Machine-learning estimates, not calculations

A complex of a Ni interstitial defect and a vacant Al site (Ni_{i}–Va_{Al}) in θ-aluminium oxide (space group C2/m) was studied in ML-hybrid DFT (HSE06), where its binding energy (positive if they attract) (Fermi level at the valence band's top) equals 2.3 eV.

Sb on Si's site next to interstitial vanadium (V, which isn't a vacancy) in diamond cubic Si (space group Fd-3m) was studied in surrogate hybrid DFT (HSE06) (remark: shallow levels aren't counted), where its transition level above valence band (+1/0) equals 0.95 eV.